Values estimated by a neural network (not first-principles results)

With ML-PBEsol, we obtain for Fe$_{2}$Pt$_{3}$Al in C2/m a shear modulus of 81 GPa. With ML-r2SCAN+rVV10, we obtain for amorphous La$_{26}$Zr$_{11.7}$O$_{62.3}$ (remark: a learned potential made the glass) a formation energy of -3.72 eV/atom. Calculations on Ca0.5Pb0.5HfO3/Sr0.5Pb0.5SnO3 on BaSnO3(001) with an ML model of a dielectric-dependent hybrid+SOC (remark: this method failed a lab check) yield a hole barrier from the first layer into the second of 0.58 eV. With ML-LDA, we obtain for Hf3ZnN in Pm-3m a shear modulus of 83 GPa.